Provenance: each value below was estimated by a machine-learned model emulating the named method, and none was calculated or measured. Some random noise has been added.

ML-predicted HSE06 hybrid DFT | In on the B site paired with Ag in an interstitial position (In_B–Ag_i) in h-boron nitride | Eb for neutral defects (isolated defects minus complex) | 2.3 eV
Property: binding energy (positive if they attract) (between neutral defects); system: the tungsten–silicon complex (W_i–Si_O) in cassiterite (O2Sn); ML-predicted HSE06 hybrid DFT value: 0.02 eV.
As for the Na-Nb pair (Na_{Si}–Nb_{i}) in Si2N2O (No. 36), the binding energy (positive if they attract) (between neutral defects) with ML-predicted HSE06 hybrid DFT comes out at about 8.72 eV.
The ML-predicted HSE06 hybrid DFT result for the binding energy Eb (neutral pair from neutral constituents, energy cost of separating the pair) of a nearest-neighbor Ag_Si–Ta_i pair in zircon (ZrSiO4) is 9.68 eV.
ML-predicted HSE06 hybrid DFT | a vacancy of Sr next to interstitial Zr in tetragonal SrTiO3 (I4/mcm) | binding energy (positive if they attract) (between neutral defects) | about 8.02 eV
